Surrogate-model predictions

{"compound": "RbLaO2(0001)/BaAgP(0001) interface", "method": "estimated r2SCAN+rVV10", "W_sep [J/m^2]": 1.08}